Estimated by a model fitted to DFT

Substitutional P on the N sublattice beside Mn in place of one Ga atom in α-GaN was studied in ML-HSE06 (remark: shallow levels aren't counted), where its transition level above valence band (+1/0) equals 1.03 eV.